A fitted model's guesses for materials that may not exist (not calculations):

We ran ML-RPBE on the (011) surface of Hf$_{7}$Ta$_{4}$Al$_{7}$C$_{10}$ [#51] and found that its ΔE_H (RPBE) is -0.7 eV.

When the (100) surface of LaAuAsO [#129] is calculated with ML-r2SCAN meta-GGA, the r²SCAN ΔE$_{ads}$(H) is -0.3 eV.

We ran ML-r2SCAN meta-GGA on the (101) surface of TaWV2 [P21/m] and found that its r²SCAN ΔE$_{ads}$(F) is -2.3 eV.

We ran ML-RPBE on the (100) surface of TaPt$_{4}$Zn$_{3}$ [#123] and found that its adsorption energy of CH$_{3}$ calculated with the RPBE functional is 0.6 eV.

When the (001) surface of Mn$_{3}$WC$_{4}$ [#139] is calculated with an ML model of the study of adsorption in HSE06 (starting from r2SCAN's structures), the HSE06-calculated sulfur adsorption energy ΔE_S is -0.7 eV.

We ran ML-RPBE on the (100) surface of ordered In$_{0.125}$Ga$_{0.875}$As [#216] and found that its ΔE_C (RPBE) is 4.2 eV.

When the (100) surface of Ca$_{2}$CdNi$_{4}$Ag$_{3}$Pd$_{4}$ [#44] is calculated with ML-RPBE, the adsorption energy of OH calculated with the RPBE functional is -0.7 eV.

We ran an ML model of the study of adsorption in HSE06+D4 (starting from r2SCAN+rVV10's structures) on the (10$\bar{1}$4) surface of SrHfAs$_{2}$ [#166] and found that its ΔE$_{ads}$(CO) at the HSE06-D4 level is -0.8 eV.

When the (11-20) surface of Cs2Na [P-3m1] is calculated with ML-RPBE, the adsorption energy of OH calculated with the RPBE functional is -1.3 eV.

We ran ML-r2SCAN meta-GGA on the (0001) surface of K7LiTe [P-6m2] and found that its r²SCAN ΔE$_{ads}$(N) is 0.6 eV.

We ran ML-RPBE on the (100) surface of AuCo$_{2}$Ir$_{5}$ [#38] and found that its ΔE_N (RPBE) is 0.4 eV.

When the (11$\bar{2}$0) surface of Sc$_{4}$Al$_{2}$O$_{9}$ [#165] is calculated with ML-r2SCAN meta-GGA, the r²SCAN ΔE$_{ads}$(O) is 1.4 eV.

When the (112) surface of Be$_{3}$Al$_{3}$Fe$_{8}$BC$_{9}$ [#115] is calculated with ML-RPBE, the ΔE_H (RPBE) is -0.6 eV.

We ran an ML model of the study of adsorption in HSE06 (starting from r2SCAN's structures) on the (10$\bar{1}$0) surface of C$_{2}$GaN [#194] and found that its HSE06-calculated hydrogen adsorption energy ΔE_H is 0.0 eV.

We ran ML-RPBE on the (111) surface of Y$_{2}$CoPtSe$_{6}$ [#14] and found that its ΔE_H (RPBE) is -0.2 eV.

We ran ML-r2SCAN meta-GGA on the (131) surface of La3Mg7Al4 [C2/m] and found that its adsorption energy of OH calculated with the r²SCAN functional is -2.3 eV.

We ran ML-RPBE on the (110) surface of AlNbO3 [P2/c] and found that its ΔE_N (RPBE) is -0.7 eV.

We ran ML-RPBE on the (211) surface of LaAg$_{3}$Se$_{4}$ [#223] and found that its ΔE_O (RPBE) is 1.2 eV.

When the (01-18) surface of CuBe2CoO4 [R-3m] is calculated with ML-RPBE, the adsorption energy of CO calculated with the RPBE functional is -0.9 eV.

We ran ML-RPBE on the (201) surface of Sc$_{4}$Te$_{3}$ [#65] and found that its ΔE_N (RPBE) is -2.4 eV.

We ran ML-r2SCAN meta-GGA on the (110) surface of La$_{4}$YMgMnPt$_{7}$ [#216] and found that its r²SCAN ΔE$_{ads}$(H) is -0.6 eV.

We ran ML-r2SCAN meta-GGA on the (110) surface of iridium diboride [#59] and found that its adsorption energy of OOH calculated with the r²SCAN functional is 2.8 eV.

When the (100) surface of CaScMgIn [#216] is calculated with an ML model of the study of adsorption in HSE06+D4 (starting from r2SCAN's structures), the H adsorption energy (HSE06+D4) is -1.0 eV.

We ran an ML model of the study of adsorption in HSE06+D4 (starting from r2SCAN's structures) on the (11$\bar{2}$3) surface of Mn$_{2}$Pd$_{2}$C [#166] and found that its ΔE$_{ads}$(OH) at the HSE06-D4 level is -0.6 eV.

When the (211) surface of TaCo$_{2}$Ti [#225] is calculated with an ML model of the study of adsorption in HSE06+D4 (starting from r2SCAN's structures), the H adsorption energy (HSE06+D4) is -1.1 eV.

We ran ML-RPBE on the (10$\bar{1}$2) surface of BaZnSi [#187] and found that its ΔE_H (RPBE) is -0.5 eV.

We ran ML-RPBE on the (011) surface of Ba$_{2}$NiSn$_{3}$TePt$_{7}$ [#20] and found that its ΔE_N (RPBE) is 0.8 eV.

When the (131) surface of SrNi$_{3}$O$_{20}$ [#65] is calculated with ML-RPBE, the ΔE_H (RPBE) is -0.9 eV.

When the (001) surface of CeNi3Sr6 [Pmmn] is calculated with ML-RPBE, the ΔE_S (RPBE) is -2.9 eV.

We ran an ML model of the study of adsorption in HSE06 (starting from r2SCAN's structures) on the (01$\bar{1}$1) surface of Ti$_{9}$AuC$_{2}$ [#164] and found that its HSE06-calculated hydrogen adsorption energy ΔE_H is -1.4 eV.

When the (01$\bar{1}$5) surface of Mn$_{3}$Sn$_{2}$S$_{2}$ [#166] is calculated with ML-RPBE, the ΔE_H (RPBE) is 0.0 eV.

When the (110) surface of UNi5 [F-43m] is calculated with ML-RPBE, the adsorption energy of CO calculated with the RPBE functional is -1.7 eV.